Throughout this document, values are a machine-learned model's estimates of what the named functional would produce, not calculations or measurements. Some random noise has been added.

Question: For NiAl(110) in contact with YF3(010) (β-YF3 structure) across an interface containing B at 1/2 monolayer coverage (remark: this method failed a lab check: a work of adhesion's change between two substrates), what is the work of separation (relaxed, with the impurity staying on whichever surface gives the lower energy) in estimated r2SCAN+rVV10? Answer: about 0.3 J/m2.
For TiSi2(001) (C54 structure) coated with Pt(001), with 4.3 atoms of N per square nanometre at the boundary (remark: this method has passed no lab check, and failed one on pairs that react), the estimated r2SCAN+rVV10 work of separation (relaxed separated slabs minus the joined interface, per unit area, with the impurity on its preferred side) is about 4.3 J/m2.
At the estimated r2SCAN level, the film-substrate work of separation (including relaxation, with the impurity remaining on the surface where it is more stable) for a film of Rh(111) on Hf-ended orthorhombic perovskite-type SrHfO3(101) with 9.0 atoms of S per square nanometre at the interface (remark: not checked against measurements) is about 0.2 J/m2.
The short answer is that the estimated r2SCAN+rVV10 relaxed adhesion energy (work per area to split the interface, minimized over which surface keeps the impurity) for Pd(001)/rock salt-type TiN(001) with Ti impurities at 8.4e14 cm⁻² between film and substrate (remark: this method has passed no lab check, and failed one on pairs that react) is 3.29 J/m².
Within the estimated r2SCAN+rVV10 approximation, the relaxed adhesion energy (work per area to split the interface, minimized over which surface keeps the impurity) for ZrSiO4(100) (zircon structure) coated with Pt(001), with O at a coverage of 0.87 ML at the boundary (remark: this method failed a lab check: a work of adhesion's change between two substrates) takes the value 1.4 J/m2.
Based on estimated r2SCAN, the relaxed interfacial work of separation for Rh(111)/SrHfO3(001) (orthorhombic perovskite structure) with an amount of B equivalent to 1/3 ML between film and substrate (remark: not checked against measurements) is estimated at 1.54 J/m².
Going by estimated r2SCAN, the work of separation (relaxed, with the impurity staying on whichever surface gives the lower energy) for an overlayer of Ir(001) on pseudobrookite-type Ta3N5(011) with P at 10.7 atoms per nm² at the buried interface (remark: not checked against measurements) should be about 0.6 J/m2.
The estimated r2SCAN+rVV10 prediction for the work of separation after relaxation of A-type sesquioxide-type La2O3(0001) covered first with 5.3e14 atoms/cm² of S and then with Nb(110) (remark: this method failed a lab check: a work of adhesion's change between two substrates) is about 0.6 J/m².
In estimated r2SCAN, the interfacial work of separation associated with Pd(111) on β-silicon nitride-type Si3N4(10-10) with B impurities at 4.5e14 cm⁻² where the two meet (remark: not checked against measurements) is about 3.1 J/m².
Estimated r2SCAN+rVV10 predicts the separation energy per unit area (after relaxation, impurity kept on the side that minimizes the energy) for the Ru(0001)/HfO2(111) (baddeleyite structure) stack with O at a coverage of 1/2 ML between the layers (remark: this method failed a lab check: a work of adhesion's change between two substrates) to be about 1.2 J/m².
Within estimated r2SCAN, the work of separation (relaxed separated slabs minus the joined interface, per unit area, with the impurity on its preferred side) for Pd(001) bonded to RuO2(101) (rutile structure) with 12.3 C atoms per square nanometre in between (remark: not checked against measurements) comes to 1.77 J/m².
As for the NiAl(110)/B-ended aluminium diboride-type YB2(0001) junction incorporating H at a coverage of 0.44 ML (remark: not checked against measurements), the separation energy per unit area (after relaxation, impurity kept on the side that minimizes the energy) with estimated r2SCAN comes out at 2.1 J/m².
In estimated r2SCAN+rVV10, the relaxed work of separation associated with the CuAu(101)/Co2Si-type Ni2Si(210) interface with 12.1 F atoms per square nanometre (remark: this method has passed no lab check, and failed one on pairs that react) is 0.2 J/m².
The short answer is that the estimated r2SCAN+rVV10 relaxed separation energy per unit area for the Ni(001)/spinel-type MgGa2O4(001) boundary decorated with S impurities at 7.9e14 cm⁻² (remark: this method failed a lab check: a work of adhesion's change between two substrates) is about 0.3 J/m2.
This section concerns the Pd(111)-on-wurtzite-type ZnO(11-20) interface carrying 1/4 ML of O (remark: this method failed a lab check: a work of adhesion's change between two substrates), whose relaxed separation energy per unit area in estimated r2SCAN+rVV10 is about 0.97 J/m2.
